Predictions of a model fitted to DFT for real and hypothetical materials

When LaRa24Ge7O40 (I-4m2, no. 119) is calculated with ML-r²SCAN, the density is 7.98 g cm⁻³.
When Ba2O2 (P63/mmc, no. 194) is calculated with ML-r²SCAN shifted to the HSE06 gap, the refractive index in the long-wavelength limit is 1.95.
We ran ML-r²SCAN on CoMg2 (I4/mcm, no. 140) and found that its Young's modulus E is 82 GPa.
We ran ML-r²SCAN+U on SrMgMn2CoF12 (P-1) and found that its net magnetization is 0.293 μB/atom.